# Output of a DFT surrogate for possibly hypothetical materials

When a neutral V vacancy in La3VSi5 (Fdd2) (V-rich) is calculated with ML-DFT (r2SCAN), the formation energy E_f is 1.2 eV.